Surrogate-model predictions

1. BAs, interstitial H with charge +1, zinc-blende: ML-estimated HSE06 diffusion barrier 0.67 eV
2. AlN (space group P63mc), interstitial P carrying total charge +5, wurtzite: surrogate r2SCAN diffusion barrier 3.13 eV
3. CdTe, Ge atom at an interstitial site carrying total charge +2, zinc-blende: surrogate HSE06 migration barrier 0.88 eV
4. germanium, substitutional O on the Ge sublattice diffusing with a Ge vacancy carrying total charge -1: ML-r2SCAN kinetic barrier to long-range diffusion 1.17 eV
5. In0.5Ga0.5As, with In and Ga in alternate (001) planes (the real alloy is mostly random), Pt atom at an interstitial site, q = +1: ML-r2SCAN energy barrier for diffusion (excluding formation) 0.44 eV
6. La2O3, Zr in interstitial configuration in the 0 charge state, hexagonal: ML-HSE06 migration enthalpy 1.13 eV
7. fcc Ir, W_Ir with a neighbouring V_Ir: ML-r2SCAN migration barrier 2.55 eV
8. TiO2 (space group P42/mnm), F_int in charge state +1, rutile: surrogate HSE06 long-range migration barrier 1.94 eV
9. quartz-type GeO2, interstitial I in the +1 charge state: surrogate r2SCAN kinetic barrier to long-range diffusion 0.9 eV
10. GaAs, Cr interstitial, q = +3, zinc-blende: ML-predicted HSE06 migration barrier 1.38 eV
11. WSe2 (space group P63/mmc), Pt migration by the interstitial mechanism, bulk 2H, charge +1: surrogate r2SCAN energy barrier for diffusion (excluding formation) 0.97 eV
12. Cu2O, Ti_i(+4), cuprite: ML-estimated r2SCAN energy barrier for diffusion (excluding formation) 0.72 eV